Estimates, from a fitted model

For each compound: ML-estimated static dielectric constant ε_s; ML-estimated Youngs modulus [gigapascals]; ML-estimated atomic volume Ω [Å³]; ML-estimated enthalpy of formation from the elements [eV/atom]
PbTi₀.₃Hf₀.₇O₃: 170, 130, 13.7, -2.66
Mg₀.₇₇Be₀.₂₃O: 10, 300, 8.8, -3.11
La₅MgCeO₁₀: 27, 160, 15.2, -3.71
CdHgS2: 12, 45, 25, -0.48
Nb₂DyCsO₇: 50, 130, 15.2, -3.08
Ni₁.₃Sr₁.₇O₄: 13, 150, 12.6, -2.11
Hf₀.₃₆₈Si₀.₅₅₂Se: 17, 59, 23, -0.98
Bi₂Sc₃GdO₉: 39, 160, 13.4, -2.97
monoclinic GaFeLa₂O₆ (P2₁/c): 27, 200, 12.1, -2.93
NbEuSr₂S₆: 22, 72, 23, -1.89
Zr₀.₈Ge₀.₂O₂: 22, 190, 11.0, -3.43
SbBiSe2S: 110, 47, 27, -0.29
SiOs₃Br₁₆: 5.3, 15, 31, -0.45
Pr2MnCoO6: 18, 170, 11.6, -2.80
CoTa₁.₃₄Nb₀.₆₆O₆: 28, 210, 11.4, -2.65
Gd2Tc2O7: 22, 210, 12.3, -2.73